CrMn3Na3S8 (space group R-3m) by ML-DFT (r2SCAN) -> bulk modulus 51.5 GPa
Ag2Mo4O13 (space group P-1) by ML-hybrid DFT (HSE06) -> predicted band gap 2.75 eV
cubic Ag(100)/cubic AlAs(110) by ML-r²SCAN+rVV10 (remark: this method failed a lab check) -> work of separation 1.10 J/m²
β-Ga2O3/β-Al0.75In0.5Ga0.75O3 heterostructure on β-Al0.25Ga1.75O3(−201) by an ML model of a dielectric-dependent hybrid + spin-orbit coupling (remark: this method failed a lab check) -> hole barrier from the first layer into the second -0.32 eV